{"compound": "Nb3Zn2", "space_group": "P4/mbm", "system": "(1 1 1) slab", "method": "ML-DFT (PBEsol)", "electron work function [eV]": 4.21}
{"compound": "Fm-3m Al(111) on I-42d ZnSiAs2(101)", "method": "ML-r²SCAN+rVV10", "remark": "this method failed a lab check", "work of separation (WoS) [J m-2]": 0.95}
{"compound": "Pnnm Pd2B(010) on an I41/amd TaBO4(110) substrate", "method": "ML-r²SCAN+rVV10", "remark": "this method failed a lab check", "work of separation (WoS) [J m-2]": 0.79}
{"compound": "ordered Al0.5In0.5VAg6", "space_group": "P-6m2", "method": "ML-DFT (PBEsol)", "bulk modulus B [GPa]": 116}
{"compound": "non-crystalline Ge0.52Si0.3Ga0.18O1.91", "method": "ML-r²SCAN+rVV10", "remark": "a learned potential made the glass", "mass density [g/cm3]": 3.36}
{"compound": "lithium thioantimonate (Li3SbS4)", "space_group": "I-42m", "system": "(1 0 1) slab", "method": "ML-RPBE", "RPBE ΔE_ads(*Cl) [eV]": 0.21}
{"compound": "Hf4C3", "space_group": "C2/c", "system": "(1 0 0) slab", "method": "ML-r2SCAN meta-GGA", "E_surf [J m-2]": 2.20}
{"compound": "RhPt4Au2", "space_group": "I4/mmm", "system": "(001) surface", "method": "ML-r2SCAN meta-GGA", "electron work function [eV]": 5.36}
{"compound": "lanthanum phosphate (LaPO4)", "space_group": "I41/a", "method": "ML-r2SCAN meta-GGA", "hole mass [m_e]": 3.8}
{"compound": "non-crystalline silicon aluminum oxynitride (Si0.57Al0.43O1.046N0.492)", "method": "ML-r2SCAN meta-GGA", "remark": "a learned potential made the glass", "predicted gap with tail states [eV]": 3.59}
{"compound": "Sr2NiPt3Al4", "space_group": "P-4m2", "method": "ML-r2SCAN meta-GGA", "plasma energy ħω_p [eV]": 4.48}
{"compound": "Pb(111) on YPO4(100) (zircon structure)", "method": "ML-r²SCAN+rVV10", "remark": "this method failed a lab check", "interfacial cleavage energy [J m-2]": 0.43}
{"compound": "potassium nonachlorodimolybdate(III) (K3Mo2Cl9)", "space_group": "P63/m", "method": "ML-r²SCAN+U+rVV10", "electron band mass [m_e]": 4.5}
{"compound": "MgNiRh2N", "space_group": "P4/mmm", "method": "ML-r2SCAN meta-GGA", "predicted E_g [eV]": 0.00}
{"compound": "Na6MgBr8", "space_group": "Fm-3m", "method": "ML-r²SCAN+U+rVV10", "hole mass [m_e]": 3.14}
{"compound": "crystalline NbTi gate electrode on a-ZrO2, interfacial oxygen 4.5 nm⁻²", "method": "ML-r2SCAN meta-GGA", "remark": "a learned potential made the glass", "unrelaxed interfacial separation energy per unit area [J m-2]": 3.72}